Properties predicted by machine learning for materials that may not exist:

Calculations on cubic Cr6Ni5B10 in Fm-3m, No. 225 with ML-r²SCAN (remark: without LO-TO splitting) yield a highest phonon wavenumber at q = 0 (without LO–TO splitting) of 849 cm^-1.

With ML-r2SCAN+rVV10, we obtain for orthorhombic Ag2P2O5F2 in P2_12_12_1, No. 19 (remark: without LO-TO splitting) a highest phonon wavenumber at q = 0 (without LO–TO splitting) of 1245 cm^-1.

Calculations on hexagonal Zr2VCrAs2 in P6_3/mmc, No. 194 with ML-r²SCAN (remark: without LO-TO splitting) yield a highest phonon wavenumber at q = 0 (without LO–TO splitting) of 302 cm^-1.

With ML-r²SCAN, we obtain for monoclinic SrCaAlPC in P2_1/m, No. 11 (remark: without LO-TO splitting) a highest phonon wavenumber at q = 0 (without LO–TO splitting) of 662 cm^-1.